Q: What does ML-r²SCAN give for Sr3Zn2Ga2Ge4 (space group P-3m1)?
A: The intensity reflection coefficient at 550 nm is 49.2 %.

Q: What does ML-r²SCAN give for La2Zn4NiAu (space group Amm2)?
A: The intensity reflection coefficient at 550 nm is 60.0 %.